Properties predicted by machine learning for real and hypothetical materials

GaGeTe (0001) [R-3m]/Cu<sub>3</sub>VS<sub>4</sub> (110) [P-43m] interface by ML-r²SCAN+rVV10 => interface dipole -0.58 eV
InSb (100) [F-43m]/MoTe<sub>2</sub> (0001) [P6<sub>3</sub>/mmc] interface by ML-r²SCAN+rVV10 => interface dipole 0.05 eV
Fm-3m Cu(100) on P21/c ZrO2(110) by ML-r²SCAN+rVV10 => interface dipole 1.23 eV
InSb (110) [F-43m]/BaMgF<sub>4</sub> (010) [Cmc2<sub>1</sub>] interface by ML-r²SCAN+rVV10 => interface dipole 0.33 eV
SnS<sub>2</sub> (0001) [P-3m1]/BaMg<sub>2</sub>Sb<sub>2</sub> (10-11) [P-3m1] interface by ML-r²SCAN+rVV10 => interface dipole 1.24 eV
Pd (110) [Fm-3m]/Rb<sub>3</sub>AuO (110) [Pm-3m] interface by ML-r²SCAN+rVV10 => interface dipole 3.61 eV
R-3m Sr3V2O8(0001) on P2/c AlTaTe4(11-1), fit 3 by ML-r²SCAN+rVV10 => interface dipole -0.91 eV
C2/c Bi2Se3O10(110) on Cmc21 BaHgF4(010), fit 2 by ML-r²SCAN+rVV10 => interface dipole 0.38 eV
NaAlF<sub>4</sub> (010) [Cmcm]/CsCl (110) [Pm-3m] interface by ML-r²SCAN+rVV10 => interface dipole -0.06 eV
Sc<sub>2</sub>C (0001) [P-3m1]/SiSe<sub>2</sub> (010) [Ibam] interface by ML-r²SCAN+rVV10 => interface dipole -0.34 eV
ZnSb<sub>2</sub>O<sub>6</sub> (100) [P4<sub>2</sub>/mnm]/ZrS<sub>2</sub> (0001) [P-3m1] interface by ML-r²SCAN+rVV10 => interface dipole 0.32 eV
P63mc MgTe(10-10) on R-3c Ga2O3(01-12) by ML-r²SCAN+rVV10 => interface dipole 0.96 eV
Co<sub>2</sub>MnSi (110) [Fm-3m]/YScO<sub>3</sub> (001) [Pnma] interface by ML-r²SCAN+rVV10 => interface dipole 1.44 eV
PbS (111) [Fm-3m]/BaSnO<sub>3</sub> (100) [Pm-3m] interface by ML-r²SCAN+rVV10 => interface dipole -0.38 eV
Fm-3m SrO(100) on I41/amd TiO2(112) by ML-r²SCAN+rVV10 => interface dipole -1.40 eV
W (110) [Im-3m]/Ar (110) [Fm-3m] interface by ML-r²SCAN+rVV10 => interface dipole 0.45 eV
LaOBr (001) [P4/nmm]/MgS (100) [Fm-3m] interface, lattice match 2 by ML-r²SCAN+rVV10 => interface dipole -0.26 eV
YB<sub>6</sub> (110) [Pm-3m]/InAs (111)B [F-43m] interface by ML-r²SCAN+rVV10 => interface dipole 0.04 eV
P4/nmm BiOCl(001) on Fm-3m GeTe(110), fit 2 by ML-r²SCAN+rVV10 => interface dipole 0.09 eV
RbDyO<sub>2</sub> (0001) [R-3m]/AlGaN<sub>2</sub> (010) [Pmc2<sub>1</sub>] [wurtzite (10-10)] interface, lattice match 4 by ML-r²SCAN+rVV10 => interface dipole -1.85 eV
P-3m1 La2O2Se(0001) on Fm-3m GeTe(100) by ML-r²SCAN+rVV10 => interface dipole -1.16 eV
P63/m Nb3Se4(10-10) on P42/mnm TiO2(100) by ML-r²SCAN+rVV10 => interface dipole -1.86 eV
Gd<sub>2</sub>O<sub>3</sub> (110) [Ia-3]/LaYO<sub>3</sub> (001) [Pnma] interface, lattice match 3 by ML-r²SCAN+rVV10 => interface dipole -0.73 eV
Ta<sub>3</sub>S<sub>2</sub> (010) [Aem2]/CaHBr (001) [P4/nmm] interface by ML-r²SCAN+rVV10 => interface dipole 0.10 eV